Neural-network predictions for possibly hypothetical materials (not calculations).

When YOF(0001) [R3̄m] with a Sm₂O₂S(0001) [P3̄m1] overlayer is calculated with ML-r2SCAN+rVV10, the shortest nearest-neighbor distance across the interface is 2.31 Å.

When CuI(110) [F4̄3m] with a NiB(010) [Cmcm] overlayer is calculated with ML-r2SCAN+rVV10, the shortest nearest-neighbor distance across the interface is 2.14 Å.

We ran ML-r2SCAN+rVV10 on MgB₂(101̄0) [P6/mmm] with a TaNi₃(001) [Pmmn] overlayer, lattice match 4 and found that its shortest nearest-neighbor distance across the interface is 1.98 Å.

When CaMg₂Sb₂(101̄1) [P3̄m1] with a Si₃N₄(101̄0) [P6₃/m] overlayer is calculated with ML-r2SCAN+rVV10, the shortest nearest-neighbor distance across the interface is 2.02 Å.

We ran ML-r2SCAN+rVV10 on TaB₂(101̄1) [P6/mmm] with a LaS(100) [Fm3̄m] overlayer and found that its shortest nearest-neighbor distance across the interface is 2.69 Å.

When Th(111) [Fm3̄m] with a ZrNi₃(101̄0) [P6₃/mmc] overlayer, lattice match 3 is calculated with ML-r2SCAN+rVV10, the shortest nearest-neighbor distance across the interface is 2.55 Å.

When HgIn(101̄4) [R3̄m] with a TaSe₃(101̄) [P2₁/m] overlayer, lattice match 2 is calculated with ML-r2SCAN+rVV10, the shortest nearest-neighbor distance across the interface is 2.79 Å.

When BaSnO₃(100) [Pm3̄m] with a Ta₂AlC(0001) [P6₃/mmc] overlayer is calculated with ML-r2SCAN+rVV10, the shortest nearest-neighbor distance across the interface is 2.05 Å.